Approximate values: calculated results with some random noise added.

In the case of a germanium substitutional on aluminum paired with a carbon substitutional on nitrogen in wurtzite AlN (#186), the transition level below conduction band (0/-2) from approximate HSE06 is about 0.4 eV.
Method: approximate r2SCAN+rVV10; property: work of separation; structure: an AgCl(100)/Sb$_2$S$_3$(100) stack; value: 0.69 J/m².
Within the approximate HSE06 approximation, the metastable transition level above valence band (0/-1) for Cd on Ga's site next to O on P's site in zinc-blende GaP (F-43m) takes the value about 1.97 eV.
Question: For a NbTe$_4$(110)/SrGa$_4$O$_7$(001) stack (remark: this method failed a lab check: work of separation), what is the work of separation in approximate r2SCAN+rVV10? Answer: 0.0 J/m².
For vacancy-assisted diffusion of substitutional zirconium on scandium sites in bixbyite Sc$_2$O$_3$ (#206, charge state -2), approximate r2SCAN gives the migration barrier (in all three dimensions) as about 2.62 eV.
For the S_Si defect coordinated to 2 Ge and 2 Si at site 1 in plane 1 of Si$_{0.5}$Ge$_{0.5}$/a-Ti$_{0.50}$(Si,Ge)0.50 junction sample 11, the segregation energy from the bulk expected from approximate HSE06 + SOC is about -1.42 eV.
Approximate HSE06 metastable transition level below conduction band (0/-1) for an oxygen monovacancy paired with an aluminum substitutional on silicon in sinoite (Si$_2$N$_2$O): 4.33 eV.
The approximate r2SCAN result for the energy relative to the main interface site (in place of Si, in the interior of Si0.75Ge0.25) of Mg_Ge or Mg_Si at the Si$_{0.75}$Ge$_{0.25}$/Si(110) interface (1.19×10¹⁴/cm²) (remark: another sort of site lies lower; the alloy is an ordered stand-in) is about 0.0 eV.
What does approximate HSE06 give for the transition level below conduction band (-2/-4) of a calcium substitutional on zirconium paired with a calcium substitutional on zirconium in baddeleyite (ZrO$_2$) (remark: the host may rearrange around Ca_Zr–Ca_Zr(-2))? about 3.2 eV.
In the approximate r2SCAN description of vacancy-assisted diffusion of substitutional hafnium on tin sites in rutile SnO$_2$ (#136, charge state -4) (remark: r2SCAN's barrier changed by -0.36 eV from the smaller supercell to the larger, so it may not be converged in the cell's size), the migration barrier (along [0 0 1]) is 3.10 eV.
For a silicon substitutional on boron paired with a carbon substitutional on nitrogen in h-BN (#194), the transition level below conduction band (+1/0) expected from approximate HSE06 is about 4.4 eV.
Density functional theory with approximate HSE06 puts the shift of the band offsets (Ge less Si) for an interfacial Sn_Ge or Sn_Si defect in the Ge/Si(001) heterostructure (1.69×10¹⁴/cm²) at -0.02 eV.
Our approximate r2SCAN+rVV10 with HSE06 band edges estimate of the electron barrier for Au(111) on SnO2(110) (rutile structure) is about -0.02 eV.
Approximate HSE06 predicts the metastable transition level above valence band (+1/0) for a selenium divacancy in zinc blende ZnSe to be about 0.77 eV.
For InBi on Cd2SeTe(001) (remark: this method failed its lab check), we find the approximate r2SCAN with HSE06 band edges hole barrier to be about 0.8 eV.
The approximate r2SCAN prediction for the segregation energy (from the interior of Si) of an interfacial Sn_Ge or Sn_Si defect in the Ge/Si(111) heterostructure (0.65×10¹⁴/cm²) is -0.15 eV.
In the case of a Σ3(111) grain boundary in Mo with its roomy atom taken out, in a 2-fold cell, the segregation energy per defect from approximate r2SCAN (Ansatz, on a learned potential's structure, mesh ang: 32) is -2.53 eV.
If approximate HSE06 is used for the silicon self-interstitial paired with substitutional boron in diamond cubic Si (#227), the resulting binding energy (positive if they attract) (between neutral defects) is 1.7 eV.
